{"formula": "Ba7FeNb16O32", "sg": "#8", "case": "carriers: electrons", "xc": "ML-HSE06 with spin-orbit coupling where it matters, over all directions", "me* [mₑ]": 3.9}
{"formula": "LaAlO3 (11−20) covered by Ru (0001)", "xc": "ML-r²SCAN+rVV10", "remark": "this method failed a lab check", "work of separation [J m⁻²]": 1.52}
{"formula": "MgSiN2 (100) covered by Ag (111)", "xc": "ML-r²SCAN+rVV10 with HSE06 band edges", "φBn [eV]": 3.44}
{"formula": "AlCdMoN3", "sg": "#160", "xc": "ML-r²SCAN, quasi-harmonic to first order", "average linear CTE at room temperature (r2SCAN) [ppm/K]": 5.2}
{"formula": "amorphous SiO2/HfO2 with an oxide layer of 75% Sr and 25% Mg", "xc": "ML-DFT (r2SCAN)", "remark": "a learned potential made the glass; this method failed a lab check; the HfO2 is largely crystalline", "change in threshold voltage [V]": -1.007}
{"formula": "a-Al2O3 covered by Sc3Ni", "xc": "ML-DFT (r2SCAN)", "remark": "a learned potential made the glass; this method failed a lab check", "effective gate work function φm,eff [eV]": 3.43}
{"formula": "tetragonal zirconia-structured HfO2 (001) covered by Pd (111)", "xc": "ML-r²SCAN+rVV10 with HSE06 band edges", "φBn [eV]": 2.37}
{"formula": "Yb on N-terminated diamond (100)", "xc": "ML-r²SCAN with HSE06 band edges", "remark": "this method failed a lab check", "φBn [eV]": 3.50}
{"formula": "Ca2MnCoSi4O12", "sg": "#5", "xc": "ML-r²SCAN+U", "predicted Eg [eV]": 2.93}
{"formula": "amorphous gallium-antimony-tellurium (36 at.% Ga, 32 at.% Sb and 32 at.% Te)", "xc": "an ML model of a learned potential", "density (d) [g/cc]": 5.45}
{"formula": "BaCuPu2N4", "sg": "#63", "case": "(111) surface plane", "xc": "ML-DFT (PBEsol)", "E_surf [J m⁻²]": 1.03}
{"formula": "PdBi2O4", "sg": "#12", "case": "(20-1) surface plane", "xc": "ML-r²SCAN+rVV10", "ionization potential (IP) [eV]": 4.14}
{"formula": "Sn5Hf4TiO15", "sg": "#160", "case": "(11-20) surface plane", "xc": "ML-DFT (r2SCAN)", "E_surf [J m⁻²]": 0.99}
{"formula": "Ni2RhPt", "sg": "P4/mmm", "case": "(110) surface", "xc": "ML-RPBE", "H adsorption energy (RPBE) [eV]": -0.41}
{"formula": "MgTe/CdS0.1875Se0.0625Te0.75 on CdTe(001)", "xc": "ML-HSE06 + spin-orbit coupling", "remark": "this method failed a lab check", "VBO (first layer relative to the second layer) [eV]": -0.56}
{"formula": "Rb2PaTaO6", "sg": "#194", "xc": "ML-DFT (r2SCAN)", "shear modulus [GPa]": 59}